Estimates for ideal, clean interfaces

| Compound | Method | Remark | Work of interfacial separation [J/m^2] |
|---|---|---|---|
| hexagonal LaGa2 (0001) on top of hexagonal CdS (0001)A | ML-r2SCAN+rVV10 | this method failed a lab check: work of separation | 2.2 |
| trigonal TiSe2 (0001) on top of trigonal SrMg2Bi2 (10-11) | ML-r2SCAN+rVV10 | this method failed a lab check: work of separation | 0.5 |
| hexagonal Zr (10-11) on top of monoclinic CuAl (10-1) | ML-r2SCAN+rVV10 | - | 3.3 |
| cubic Ca (100) on top of orthorhombic IrSi (011) | ML-r2SCAN+rVV10 | - | 2.6 |
| hexagonal PdTe (0001) on top of cubic SrMg (100) | ML-r2SCAN+rVV10 | - | 2.6 |
| orthorhombic Ni2Ge (101) on top of cubic Mg2Ge (111) | ML-r2SCAN+rVV10 | this method failed a lab check: work of separation | 1.8 |
| Fd-3m HfMo2(100) on I41md NbAs(001) | ML-r2SCAN+rVV10 | - | 4.7 |
| monoclinic Hf2Te (100) on top of cubic Ca2Nb2O7 (110) | ML-r2SCAN+rVV10 | this method failed a lab check: work of separation | 1.3 |